compound, space group, case, theory, remark, result
Sn(100) in contact with GeO2(0001) (quartz structure), -, -, ML-r2SCAN+rVV10 with HSE06 band edges, -, Schottky barrier Φn 0.28 eV
C18H18N4O6, P1, -, ML-r2SCAN+U and HSE06, -, static dielectric constant ε0 4.11
Os in Pd at 600 K, -, -, ML-DFT (r2SCAN), -, grain boundary segregation free energy -0.19 eV
glassy AlYSiScOx (Al:Y:Si:Sc = 33:28:22:17), -, -, ML-DFT (r2SCAN), a learned potential made the glass, estimated electronic band gap taking tail states into account 4.42 eV
Hf5Ge3 on α-Ga2O3(0001), -, -, ML-r2SCAN with HSE06 band edges, this method failed a lab check, Schottky barrier Φn 0.05 eV
SrTa4O11(10-12) [P6322]/BaSe(100) [Fm-3m] junction, -, -, ML-r2SCAN+rVV10 with HSE06 band edges, -, valence band step from BaSe to SrTa4O11 -2.12 eV
HgCdTe (Hg content 37.5%)/In0.25Ga0.75As0.25Sb0.75 heterostructure on In0.75Al0.25As(001), -, -, ML-HSE06 + spin-orbit coupling, this method failed a lab check, valence band step from In0.25Ga0.75As0.25Sb0.75 to Hg0.375Cd0.625Te -0.15 eV
Li3La12Gd7Rh4O36, P-1, -, ML-DFT (r2SCAN), without LO-TO splitting, ω_max(Γ) 645 cm^-1
amorphous Si51Ni25W24 oxide, -, -, ML-r2SCAN with HSE06's shift, a learned potential made the glass; this method failed a lab check, estimated optical band gap (Tauc) 4.52 eV
YAlN2, Pna21, -, ML-DD-r2SCANH with spin-orbit coupling, -, estimated Eg 4.25 eV
CuAu(101) in contact with Al-terminated LiAlO2(101) (γ-LiAlO2 type), -, -, ML-r2SCAN+rVV10, this method failed a lab check, ideal work of separation 1.16 J m⁻²
β-In0.5Ga1.5O3/β-Al1.5Ga0.5O3 on β-Al1.25In0.25Ga0.5O3(001), -, -, an ML model of a dielectric-dependent hybrid + spin-orbit coupling, this method failed a lab check, conduction band step from β-In0.5Ga1.5O3 to β-Al1.5Ga0.5O3 1.70 eV
InCrO2, P63mc, -, ML-hybrid DFT (HSE06), -, estimated Eg 0.00 eV
cerium disulfide (CeS2), Fm-3m, (111) facet, ML-RPBE, -, DFT-RPBE adsorption energy E_ads of O 1.72 eV
ErYNi4B4, P4/mmm, -, ML-DFT (r2SCAN), -, bulk modulus B 174 GPa
TaPd2Ru, I4/mmm, -, ML-DFT (r2SCAN), -, G-modulus 109 GPa
ScIn3/GaAs(100) Schottky contact, -, -, ML-DFT (r2SCAN), -, interface energy E_int 0.23 J m⁻²
magnesium ditelluride (MgTe2), Pa-3, "neodymium-for-tellurium substitution, under the most favorable growth conditions for the defect", ML-r2SCAN+rVV10 with HSE06 band edges, further charges may be stable, defect formation energy at mid-gap 3.31 eV
chromium diphosphide (CrP2), P6222, -, ML-r2SCANh, -, ΔHf -0.35 eV per atom
TaCo4N3, P3m1, -, ML-DFT (r2SCAN), -, ΔHf -0.19 eV per atom
ZnCdBa2F6, Fm-3m, -, ML-hybrid DFT (HSE06), -, high-frequency dielectric constant 2.83
glassy SiAlOx (Si:Al = 50:50), -, -, ML-r2SCAN+rVV10, a learned potential made the glass, Young's modulus E 92 GPa
YSnMoTe6, P3, -, ML-r2SCAN+rVV10, -, estimated Eg 0.00 eV
ZnSe(110) [F-43m]/Y2O3(110) [Ia-3] junction, -, -, ML-r2SCAN+rVV10 with HSE06 band edges, -, valence band step from Y2O3 to ZnSe 2.11 eV